Predictions of a model fitted to DFT for possibly hypothetical materials (not calculations):

In3PS2 in Immm, (010) surface / ML-r2SCAN / surface energy: 0.32 J/m²
Zr6C2ON2 in C2/m, monoclinic, (001) slab / ML-r2SCAN / surface energy: 1.93 J/m²